Q: What does ML-HSE06 hybrid DFT give for Ba₂Mg₂TiSb₂O₁₁ (P1̄, triclinic)?
A: The optical dielectric constant is 3.39.